ML-r2SCAN+rVV10 gives amorphous Ge–Ta–O–N (24.9 at.% Ge, 11.7 at.% Ta, 31.7 at.% O and 31.7 at.% N) (remark: a learned potential made the glass) a density of 6.18 g/cc.

ML-r2SCAN+rVV10 gives amorphous Al–Y–Ba–O (19 at.% Al, 11.8 at.% Y, 11.4 at.% Ba and 57.7 at.% O) (remark: a learned potential made the glass) a density of 4.42 g/cc.

ML-r2SCAN+rVV10 predicts that amorphous Al66B21Na8Ti5 oxide (remark: a learned potential made the glass) has a density of 2.86 g/cc.

ML-r2SCAN+rVV10 gives amorphous As44Ge24S32 (remark: a learned potential made the glass) a density of 3.96 g/cc.

ML-r2SCAN+rVV10 gives amorphous Ba–La–Sr–O (30.4 at.% Ba, 12.6 at.% La, 3.7 at.% Sr and 53.2 at.% O) (remark: a learned potential made the glass) a density of 5.53 g/cc.

ML-r2SCAN+rVV10 gives amorphous Ga14S12Te66Se8 (remark: a learned potential made the glass) a density of 5.24 g/cc.

ML-r2SCAN+rVV10 predicts that amorphous Bi–Y–O (20.8 at.% Bi, 19.2 at.% Y and 60 at.% O) (remark: a learned potential made the glass) has a density of 7.00 g/cc.

ML-r2SCAN+rVV10 predicts that amorphous Ge–Pb–Ti–La–O (19.7 at.% Ge, 8 at.% Pb, 5.5 at.% Ti, 3.3 at.% La and 63.4 at.% O) (remark: a learned potential made the glass) has a density of 5.34 g/cc.